Learned estimates of DFT results for possibly hypothetical materials (not simulated directly):

According to ML-r2SCAN, the (0001) face of Cr1 N2 (P63/mmc, No. 194) (from the bulk band edges) has an ionization energy of 6.89 eV.
According to ML-r2SCAN, Ag2 O1 (Cmcm, No. 63) (remark: without LO-TO splitting) has a highest zone-center phonon of 499 cm⁻¹.
At the ML-HSE06 with spin–orbit coupling level, the interface of ZnCdSe (Zn content 31.25%) with AlGaSb (Al content 43.75%), pseudomorphic on GaSb(110) (remark: this method failed a lab check) shows a hole barrier from the first layer into the second of -1.34 eV.
At the ML-r2SCAN level, K1 Li1 Ta4 Te3 (P4/mmm, No. 123) shows a shear modulus of 19.9 GPa.